Learned estimates of DFT results for possibly hypothetical materials (not simulated directly):

Calculations on amorphous Fe0.81B0.07H0.12 with ML-DFT (r2SCAN) (remark: a learned potential made the glass) yield a formation energy per atom (E_form) of 0.07 eV per atom.
With ML-r2SCAN+rVV10, we obtain for amorphous Sn0.77Hf0.23Ox (remark: a learned potential made the glass) a formation energy per atom (E_form) of -2.18 eV per atom.
Calculations on amorphous silicon calcium yttrium oxynitride (Ca/(Si+Ca+Y) = 0.12, Y/(Si+Ca+Y) = 0.11, N/(N+O) = 0.6) with ML-r2SCAN+rVV10 (remark: a learned potential made the glass) yield a formation energy per atom (E_form) of -1.95 eV per atom.
With ML-r2SCAN+rVV10, we obtain for amorphous La57Al22Hf13As8 oxynitride with 11% N (remark: a learned potential made the glass) a formation energy per atom (E_form) of -3.28 eV per atom.
With ML-r2SCAN+rVV10, we obtain for amorphous aluminum oxynitride (N/(N+O) = 0.45) (remark: a learned potential made the glass) a formation energy per atom (E_form) of -2.31 eV per atom.
With ML-r2SCAN+rVV10, we obtain for amorphous Ga0.44Hf0.26Zn0.18Si0.12O1.6 (remark: a learned potential made the glass) a formation energy per atom (E_form) of -2.57 eV per atom.
With ML-r2SCAN+rVV10, we obtain for amorphous Nb12As4S84 (remark: a learned potential made the glass) a formation energy per atom (E_form) of -0.17 eV per atom.
Calculations on amorphous Mo53B47 with ML-DFT (r2SCAN) (remark: a learned potential made the glass) yield a formation energy per atom (E_form) of -0.12 eV per atom.
With ML-r2SCAN+rVV10, we obtain for amorphous As43P16In12S29 (remark: a learned potential made the glass) a formation energy per atom (E_form) of -0.11 eV per atom.
Calculations on amorphous Ni38Si17Sn45 with ML-DFT (r2SCAN) (remark: a learned potential made the glass) yield a formation energy per atom (E_form) of 0.00 eV per atom.
Calculations on amorphous B48Si33Ba19 oxynitride with 6% N with ML-r2SCAN+rVV10 (remark: a learned potential made the glass) yield a formation energy per atom (E_form) of -2.74 eV per atom.
Calculations on amorphous In0.54Zn0.33Si0.13O1.4 with ML-r2SCAN+rVV10 (remark: a learned potential made the glass) yield a formation energy per atom (E_form) of -1.90 eV per atom.
With ML-r2SCAN+rVV10, we obtain for amorphous Al65B20Ge15 oxide (remark: a learned potential made the glass) a formation energy per atom (E_form) of -2.81 eV per atom.
Calculations on amorphous hafnium boron strontium phosphorus oxynitride (B/(Hf+B+Sr+P) = 0.33, Sr/(Hf+B+Sr+P) = 0.16, P/(Hf+B+Sr+P) = 0.1, N/(N+O) = 0.08) with ML-r2SCAN+rVV10 (remark: a learned potential made the glass) yield a formation energy per atom (E_form) of -3.07 eV per atom.
With ML-r2SCAN+rVV10, we obtain for amorphous Si0.6Al0.25P0.15O1.95 (remark: a learned potential made the glass) a formation energy per atom (E_form) of -2.91 eV per atom.
With ML-r2SCAN+rVV10, we obtain for amorphous Hf68Ge19Ni13 oxide (remark: a learned potential made the glass) a formation energy per atom (E_form) of -3.17 eV per atom.
With ML-r2SCAN+rVV10, we obtain for amorphous Si77Y20Al3 oxynitride with 23% N (remark: a learned potential made the glass) a formation energy per atom (E_form) of -2.66 eV per atom.
With ML-r2SCAN+rVV10, we obtain for amorphous silicon-carbon-hydrogen (74 at.% Si, 16 at.% C and 10 at.% H, 2.336 g/cm3) (remark: a learned potential made the glass) a formation energy per atom (E_form) of 0.24 eV per atom.
Calculations on amorphous Ta0.74Ge0.17Si0.09O2.37 with ML-r2SCAN+rVV10 (remark: a learned potential made the glass) yield a formation energy per atom (E_form) of -2.82 eV per atom.
Calculations on amorphous silicon gallium zirconium potassium oxynitride (Ga/(Si+Ga+Zr+K) = 0.32, Zr/(Si+Ga+Zr+K) = 0.11, K/(Si+Ga+Zr+K) = 0.09, N/(N+O) = 0.46) with ML-r2SCAN+rVV10 (remark: a learned potential made the glass) yield a formation energy per atom (E_form) of -1.86 eV per atom.
Calculations on amorphous Zr0.49Si0.39H0.12 (2.273 g/cm3) with ML-r2SCAN+rVV10 (remark: a learned potential made the glass) yield a formation energy per atom (E_form) of -0.50 eV per atom.
Calculations on amorphous Bi0.75Zr0.13Pb0.06Si0.06O1.57 with ML-r2SCAN+rVV10 (remark: a learned potential made the glass) yield a formation energy per atom (E_form) of -1.77 eV per atom.
With ML-r2SCAN+rVV10, we obtain for amorphous Al0.3C0.12N0.58 (2.045 g/cm3) (remark: a learned potential made the glass) a formation energy per atom (E_form) of -0.94 eV per atom.
Calculations on amorphous In0.59Ge0.28Sn0.13O1.7 with ML-r2SCAN+rVV10 (remark: a learned potential made the glass) yield a formation energy per atom (E_form) of -1.77 eV per atom.
With ML-r2SCAN+rVV10, we obtain for amorphous Nb0.59Hf0.33Si0.08O2.29 (remark: a learned potential made the glass) a formation energy per atom (E_form) of -3.11 eV per atom.
With ML-r2SCAN+rVV10, we obtain for amorphous Ge0.12Sb0.24Te0.36Se0.28 (remark: a learned potential made the glass) a formation energy per atom (E_form) of -0.07 eV per atom.
With ML-r2SCAN+rVV10, we obtain for amorphous Ti0.45Hf0.33La0.22O1.89 (remark: a learned potential made the glass) a formation energy per atom (E_form) of -3.59 eV per atom.
With ML-r2SCAN+rVV10, we obtain for amorphous Ga24La76 (remark: a learned potential made the glass) a formation energy per atom (E_form) of -0.22 eV per atom.
Calculations on amorphous Zn0.77W0.15Ge0.08O1.38 with ML-r2SCAN+rVV10 (remark: a learned potential made the glass) yield a formation energy per atom (E_form) of -1.76 eV per atom.
With ML-DFT (r2SCAN), we obtain for amorphous Ti0.69Y0.22Ta0.09 (remark: a learned potential made the glass) a formation energy per atom (E_form) of 0.21 eV per atom.
With ML-r2SCAN+rVV10, we obtain for amorphous Ti0.62Ag0.3Sb0.08 (remark: a learned potential made the glass) a formation energy per atom (E_form) of 0.04 eV per atom.
With ML-r2SCAN+rVV10, we obtain for amorphous Hf0.65Ga0.31Bi0.04O1.82 (remark: a learned potential made the glass) a formation energy per atom (E_form) of -3.18 eV per atom.